Read every value below as a machine-learned estimate of what the stated method would give, not as a calculation or measurement. Some random noise has been added.

In surrogate hybrid DFT (HSE06), the binding energy (positive if they attract) (between neutral defects) associated with the antimony–silicon complex (Sb_O–Si_O) in tetragonal germania is -1.1 eV.
The surrogate hybrid DFT (HSE06) value of the binding energy (positive if they attract) (between neutral defects) for the vacancy-H pair (V_Sr–H_O) in antiferrodistortive SrTiO3 is 0.7 eV.
Surrogate hybrid DFT (HSE06) binding energy (energy released on pairing) for neutral defects for a Bi substitutional on Sb adjacent to a C substitutional on Sb (BiSb–CSb) in GaSb: about 0.0 eV.
Based on surrogate hybrid DFT (HSE06), the binding energy (positive if they attract) (between neutral defects) for a complex of interstitial Ni and interstitial Ti in monoclinic HfO₂ (P2₁/c, #14) is estimated at about -0.1 eV.
According to surrogate hybrid DFT (HSE06), the binding energy (positive if they attract) (between neutral defects) for the Cl–S complex (Clᵢ–Sᵢ) in 4H-SiC equals 1.33 eV.
Surrogate hybrid DFT (HSE06) predicts the binding energy (positive if they attract) (between neutral defects) for the S–Sb complex (S_i–Sb_Se) in 2H-tungsten diselenide (P6_3/mmc) to be 0.2 eV.
The binding energy (positive if they attract) (between neutral defects) obtained with surrogate hybrid DFT (HSE06) for an As–vacancy defect pair (As_Hf–v_Si) in hafnon (HfSiO4) is 4.23 eV.
Turning to a defect pair of Ta on the Ga site and the Hf interstitial in gallium antimonide-I, the surrogate hybrid DFT (HSE06) binding energy (positive if they attract) (between neutral defects) amounts to about 1.70 eV.
The surrogate hybrid DFT (HSE06) value of the binding energy (positive if they attract) (between neutral defects) for Zn in an interstitial position next to vanadium in an interstitial position in 2H-WSe2 (P6_3/mmc, No. 194) is 0.59 eV.
If you need the association energy (neutral defects, positive if bound) for Li on Hf's site next to Sr on Hf's site in HfO2 (Pca21), surrogate hybrid DFT (HSE06) gives 0.2 eV.
With surrogate hybrid DFT (HSE06), the binding energy of the complex (neutral pair from neutral constituents, isolated defects minus complex) for Be on Ga's site next to interstitial vanadium in zinc-blende GaSb (F-43m) is 1.5 eV.
Estimated pairing energy for neutral defects (positive means attraction) for the Nᵢ–Sᵢ complex in HfSiO₄ (I4₁/amd, #141) (surrogate hybrid DFT (HSE06)): 2.8 eV.
